# Surrogate-model predictions for known or invented materials (not simulated directly)

In$_{0.25}$Ga$_{0.75}$As$_{0.6875}$Sb$_{0.3125}$/AlAs$_{1-x}$P$_x$ (x = 0.25), pseudomorphic on GaSb(001) was studied in ML-HSE06 + SOC (remark: this method failed a lab check), where its VBO (first layer − the second layer) equals 0.6 eV.

HfC(100) grown on SnO$_2$(100) was studied in ML-r2SCAN+rVV10 (remark: this method failed a lab check), where its ideal work of separation equals 1.4 J m⁻².

Within ML-HSE, Bi$_4$V$_2$O$_{11}$ (space group P2$_1$, monoclinic) is found to have an estimated VBM–CBM gap of 3.6 eV.

1L-GeS/TaSe$_2$ was studied in ML-r2SCAN+rVV10 with HSE06 band edges (remark: this method failed a lab check), where its electron barrier height equals 2.1 eV.

Within ML-RPBE, the (110) surface plane of Ta$_4$ScCo (space group P4/mmm, tetragonal) is found to have an E$_{ads}$(H) from RPBE of -0.9 eV.

Rb$_2$Na$_4$Hf$_3$O$_9$ (space group P-43m, cubic) (temperature: 300 K) was studied in ML-r²SCAN, where its lattice thermal conductivity κ$_l$ in the absence of isotopic disorder equals 2.1 W/(m K).

Within ML-r2SCAN+rVV10, ScWReS6 (space group P1) (temperature: 300) is found to have a mean κ$_{lat}$ at room temperature with no phonon–isotope scattering (r2SCAN phonon BTE) of 23 W/(m K).

Within ML-r²SCAN, a solid solution of carbon in aluminum at a temperature of 500 K is found to have a free energy change per solute atom on segregation from the bulk to grain boundaries of -0.5 eV.

The (110) surface plane of KBSe$_4$ (space group C2/c, monoclinic) (from the bulk band edges) was studied in ML-HSE, where its ionization energy equals 4.9 eV.

The (110) surface of Ba3BiN (space group Pm-3m) was studied in ML-r²SCAN, where its surface energy γ equals 0.5 J m⁻².

Pu(FO2)3 (space group P213) was studied in ML-r²SCAN, where its electron band mass equals 34 m0.

Ba$_3$MgSb$_2$Au$_4$ (space group I4/mmm, tetragonal) was studied in ML-r²SCAN, where its G equals 21 GPa.